Surrogate-model predictions

{"compound": "Rh(111) (Fm-3m) covered by Ni2Ge(100) (Pnma)", "method": "ML-estimated r2SCAN+rVV10", "ideal work of separation (W_sep) [J/m²]": 3.61}
{"compound": "Ta(110) on YSi(010) (CrB structure)", "method": "ML-estimated r2SCAN+rVV10", "remark": "this method has passed no lab check, and failed one on pairs that react", "separation work [J/m²]": 2.45}